# Surrogate-model predictions for real and hypothetical materials (not simulated directly)

At the ML-r2SCAN level, the point defect Va_Sb⁰ in orthorhombic Ni₆La₃Sb₅ (Pmmn, No. 59) (antimony-rich environment) shows a defect formation enthalpy ΔH_f of 2.66 eV.

At the ML-r2SCAN level, monoclinic Mg₁₀TiSnO₂₀B₄ (C2/m, No. 12) shows a bulk modulus of 146 GPa.